ML estimates for known or invented materials (not simulated directly):

With ML-r2SCAN meta-GGA, we obtain for amorphous SiO2/HfO2 with a mixed-oxide dipole layer (75% Li, 25% Mo) (remark: a learned potential made the glass; this method failed a lab check; the HfO2 is largely crystalline) a threshold voltage shift of -0.866 V.